Estimated by a model fitted to DFT

tetragonal tin monoxide (space group P4/nmm), Ti$_\text{i}$ diffusion, q=+2 | ML-r²SCAN | migration barrier: 0.78 eV
wurtzite zinc oxide, substitutional niobium on the zinc site paired with substitutional silicon on the zinc site (Nb$_\text{Zn}$–Si$_\text{Zn}$) | ML-HSE (remark: shallow levels aren't counted) | transition level above valence band (+4/+3): 1.3 eV
diamond cubic Si (space group Fd-3m), Sc on Si's site next to interstitial N | ML-HSE | binding energy (positive if they attract) (between neutral defects): 1.68 eV
AlN (space group P63mc), Ta migration by the interstitial mechanism, wurtzite, charge +1 | ML-predicted HSE | migration barrier: 1.94 eV